Predictions of a model fitted to DFT for materials that may not exist (not simulated directly).

When Tl₂NpGeS₄ in P2/m, No. 10 is calculated with ML-r2SCAN+rVV10, the splitting between the lowest CB and the next like-spin CB is 0.0 eV.
When Cs2CuTcO3F5 in Pmm2 is calculated with ML-r²SCAN, the splitting between the lowest CB and the next like-spin CB is 0.0 eV.
We ran ML-r2SCAN+U on CrFe₂F₉ in Pnma, No. 62 and found that its splitting between the lowest CB and the next like-spin CB is 0.0 eV.
When Sr10Cu5W4MoO30 in I4/m is calculated with ML-r2SCAN+U, the splitting between the lowest CB and the next like-spin CB is 0.1 eV.
When RbAm(CrO₄)₂ in P-3, No. 147 is calculated with ML-r²SCAN, the splitting between the lowest CB and the next like-spin CB is 0.5 eV.
When Fr₂LiCrH₆ in P-3m1, No. 164 is calculated with ML-r²SCAN, the splitting between the lowest CB and the next like-spin CB is 0.2 eV.
When U(HF2)F2 in Cmcm is calculated with ML-r²SCAN, the splitting between the lowest CB and the next like-spin CB is 0.0 eV.
When MgRh₂RuO₆ in R3, No. 146 is calculated with ML-r2SCAN+U, the splitting between the lowest CB and the next like-spin CB is 0.1 eV.
We ran ML-r2SCAN+U+rVV10 on C12H14FeN4O14 in P-1 and found that its splitting between the lowest CB and the next like-spin CB is 0.1 eV.
We ran ML-r2SCAN+rVV10 on Fr₂PuBr₄F₂ in C2/m, No. 12 and found that its splitting between the lowest CB and the next like-spin CB is 0.1 eV.
When Ag₂ReF₆ in C2/m, No. 12 is calculated with ML-r2SCAN+U, the splitting between the lowest CB and the next like-spin CB is 0.6 eV.
We ran ML-r²SCAN on CoNb₂O₆ (cobalt niobate) in P4₂/mnm, No. 136 and found that its splitting between the lowest CB and the next like-spin CB is 0.0 eV.